Surrogate-model predictions for real and hypothetical materials (not simulated directly).

Calculations on intermetallic Sc3Co2Sn8Ir6 in #12 with ML-r2SCAN yield a formation energy of -0.4 eV/atom. With ML-r2SCAN, we obtain for Nb5Co2GaS5 (niobium cobalt gallium sulfide) in #123 a formation energy of -0.8 eV/atom.